Estimates for ideal, clean interfaces

Task: estimate the surrogate r2SCAN+rVV10 result for hexagonal cadmium sulfide (0001)B grown on rhombohedral KPrS2(0001).
Answer: work of separation (WoS) 0.6 J/m2

Task: estimate the surrogate r2SCAN+rVV10 result for cubic potassium zinc fluoride (100) grown on cubic Ca3PN(100).
Answer: work of separation (WoS) 2 J/m2

Q: What does surrogate r2SCAN+rVV10 give for cubic tantalum nitride (100) grown on hexagonal cadmium(0001)?
A: The work of separation (WoS) is 1.2 J/m2.

Q: What does surrogate r2SCAN+rVV10 give for Pm-3m PrMg(110) on Pnma LaFeO3(100) (remark: this method failed a lab check: work of separation)?
A: The work of separation (WoS) is 2.5 J/m2.

Q: What does surrogate r2SCAN+rVV10 give for hexagonal NbAu2(11-20) grown on cubic gallium arsenide (111)B (remark: this method failed a lab check: work of separation)?
A: The work of separation (WoS) is 2.1 J/m2.

Q: What does surrogate r2SCAN+rVV10 give for cubic Ca3PN(100) grown on cubic calcium sulfide (100)?
A: The work of separation (WoS) is 0.8 J/m2.

Q: What does surrogate r2SCAN+rVV10 give for tetragonal Cr5B3(101) grown on tetragonal NbIr(110)?
A: The work of separation (WoS) is 5.8 J/m2.

Q: What does surrogate r2SCAN+rVV10 give for orthorhombic SrSn(001) grown on tetragonal tin dioxide (110) (remark: this method failed a lab check: work of separation)?
A: The work of separation (WoS) is 1.5 J/m2.

Task: estimate the surrogate r2SCAN+rVV10 result for cubic yttrium dodecaboride (111) grown on cubic TmTl(111).
Answer: work of separation (WoS) 3.3 J/m2

Q: What does surrogate r2SCAN+rVV10 give for Pnma LaInO3(100) on F-43m NbFeSb(110)?
A: The work of separation (WoS) is 2.3 J/m2.

Task: estimate the surrogate r2SCAN+rVV10 result for a calcium(111)/CuAl2-type ditantalum silicide (112) stack (remark: this method has passed no lab check, and failed one on pairs that react).
Answer: interfacial cleavage energy 2.3 J/m2

Q: What does surrogate r2SCAN+rVV10 give for cubic PrMg2(100) grown on cubic tantalum carbide (100)?
A: The work of separation (WoS) is 2.3 J/m2.

Q: What does surrogate r2SCAN+rVV10 give for P6/mmm YB2(11-20) on Pnma Ir3Si4(100)?
A: The work of separation (WoS) is 3.7 J/m2.

Q: What does surrogate r2SCAN+rVV10 give for Cmcm ZrSi2(010) on Cmcm InPO4(011) (remark: this method failed a lab check: work of separation)?
A: The work of separation (WoS) is 2.4 J/m2.

Q: What does surrogate r2SCAN+rVV10 give for hexagonal Al5C3N(0001) grown on monoclinic tantalum pentoxide (100)?
A: The work of separation (WoS) is 1.1 J/m2.

Q: What does surrogate r2SCAN+rVV10 give for hexagonal LaZn5(0001) grown on hexagonal hafnium diboride (0001)?
A: The work of separation (WoS) is 4.5 J/m2.

Task: estimate the surrogate r2SCAN+rVV10 result for cubic LaCd(100) grown on hexagonal molybdenum phosphide (10-11).
Answer: work of separation (WoS) 2.9 J/m2

Q: What does surrogate r2SCAN+rVV10 give for I-42d AgGaTe2(101) on Fm-3m Li2Te(110)?
A: The work of separation (WoS) is 0.3 J/m2.

Q: What does surrogate r2SCAN+rVV10 give for tetragonal lanthanum oxyfluoride (100) grown on orthorhombic indium(I) iodide (010)?
A: The work of separation (WoS) is 0.6 J/m2.

Task: estimate the surrogate r2SCAN+rVV10 result for cubic silver(111) grown on rhombohedral Bi3Se4(0001).
Answer: work of separation (WoS) 0.7 J/m2

Q: What does surrogate r2SCAN+rVV10 give for cubic Pd3Sn(100) grown on trigonal magnesium bromide (0001) (remark: this method failed a lab check: work of separation)?
A: The work of separation (WoS) is 0.5 J/m2.

Task: estimate the surrogate r2SCAN+rVV10 result for orthorhombic Cu3Sn(100) grown on cubic actinium dihydride (111).
Answer: work of separation (WoS) 1.6 J/m2

Task: estimate the surrogate r2SCAN+rVV10 result for P4/mmm MnAl(001) on P-3m1 CaZn2P2(0001) (remark: this method failed a lab check: work of separation).
Answer: work of separation (WoS) 2.1 J/m2

Task: estimate the surrogate r2SCAN+rVV10 result for Fm-3m Rh(110) on Im-3m Mo(110).
Answer: work of separation (WoS) 5.4 J/m2